Neural-network predictions for possibly hypothetical materials:

According to ML-r2SCAN, Ni2 O3 Sr1 (space group C2/m) has a TD derived from the average phonon frequency of 569 K.

According to ML-r2SCAN+rVV10, Cl1 H2 S1 Tl1 (space group Pmma) has a spacing of the two lowest CBs of 0.3 eV.